Estimates, from a fitted model

Columns: ML-estimated highest phonon frequency [cm-1]; ML-estimated bulk modulus [GPa]; ML-estimated shear modulus [GPa]; ML-estimated melting point [K]
CuHfF6: 700, 18.5, 21.0, 1082
FeHSe: 1491, 30.3, 18.3, 831
GdPb6IO7: 586, 39.5, 20.4, 1283
Cs2LiFeCl6: 326, 20.8, 9.8, 761
YBa1.96Sr0.04Zn3O6.1: 655, 107, 49.1, 1896
YFe0.95Mn0.05O3: 647, 182, 82, 2026
Zn(GeN)2 (Pn-3m): 706, 98, 58, 1238
Nb2Te2O9: 916, 55, 35.8, 1231
TmVZr3: 229, 81, 31.8, 1435
Li2MnH9 (P-62m): 2032, 24.8, 21.0, 516
CuIn0.8Al0.2Se2: 332, 58, 23.1, 1242
Tb(LiO)3: 646, 97, 66, 1691
YbO6: 1338, 25.1, 14.3, 622
Dy2MnNiO6: 646, 187, 81, 1901
Ba8Li3Ce2I3O24: 732, 92, 47.8, 1619
SrV2SiO8: 1068, 77, 44.9, 1393